Estimated by a model fitted to DFT

rhombohedral CdCl2(0001)/trigonal Pr2O2S(0001) interface by ML-estimated r2SCAN+rVV10 -> work of separation 0.5 J/m²
rock-salt KF(100)/cubic C(110) interface by ML-estimated r2SCAN+rVV10 -> work of separation 0.3 J/m²
P63/mmc Ti(10-11) on Pm-3m FeRh(110) by ML-estimated r2SCAN+rVV10 -> work of separation 4.4 J/m²
Pnma SrRuO3(100) on P42/mnm SnO2(100) by ML-estimated r2SCAN+rVV10 (remark: this method failed a lab check: work of separation) -> work of separation 2.1 J/m²
P4/mmm CoPt(001) on Pm-3m LaAlO3(100) by ML-estimated r2SCAN+rVV10 (remark: this method failed a lab check: work of separation) -> work of separation 2.5 J/m²
cubic RbAu(110)/monoclinic Ga2O3(100) interface by ML-estimated r2SCAN+rVV10 -> work of separation 0.7 J/m²
tetragonal MoSi2(101)/orthorhombic SrCaGe(101) interface by ML-estimated r2SCAN+rVV10 (remark: this method failed a lab check: work of separation) -> work of separation 1.9 J/m²
V(110)/Ga2O3(11−20) (corundum type) interface by ML-estimated r2SCAN+rVV10 (remark: this method failed a lab check: a work of adhesion's change between two substrates) -> work of separation 4.2 J/m²
NaTl-type LiGa(100)/tetragonal MgH2(100) interface by ML-estimated r2SCAN+rVV10 (remark: this method failed a lab check: work of separation) -> work of separation 0.8 J/m²
Fm-3m VN(100) on Fm-3m Co2MnAl(100) by ML-estimated r2SCAN+rVV10 -> work of separation 4.4 J/m²
Fm-3m Cu(110) on Pbcn W2C(101) by ML-estimated r2SCAN+rVV10 -> work of separation 4.2 J/m²
Pm-3m Sr3BiN(110) on I-42d CuAlS2(110) by ML-estimated r2SCAN+rVV10 -> work of separation 1.1 J/m²
pyrite-type PdAs2(100)/orthorhombic ZrGe2(010) interface by ML-estimated r2SCAN+rVV10 -> work of separation 2.3 J/m²
Ir(001)/Ca-terminated orthorhombic perovskite-type CaTiO3(010) interface by ML-estimated r2SCAN+rVV10 (remark: this method failed a lab check: a work of adhesion's change between two substrates) -> work of separation 1.8 J/m²
tetragonal ZrSiS(001)/tetragonal FePt(001) interface by ML-estimated r2SCAN+rVV10 -> work of separation 2.1 J/m²
Fm-3m Pd(110) on C2/c ZnSiO3(110) by ML-estimated r2SCAN+rVV10 (remark: this method failed a lab check: work of separation) -> work of separation 1.2 J/m²